According to ML-r²SCAN+rVV10, the Fdd2 Y₃Ge₅(010)/F4̄3m ZnS(100) interface (remark: this method failed a lab check) has a work of separation W_sep of 1.38 J/m^2.

At the ML-r²SCAN and HSE06 level, Cd₂AgWO₆ (space group I4/m, #87) shows an ε_∞ of 6.28.

At the ML-r²SCAN+U level, CuNiCoFeO₄ (space group P2₁/m, #11) (remark: without LO-TO splitting) shows a highest phonon wavenumber at q = 0 (without LO–TO splitting) of 649 1/cm.

At the ML-r²SCAN level, K₂GeAs₄O₁₃ (space group P1̄, #2) shows a shear modulus μ of 26.9 GPa.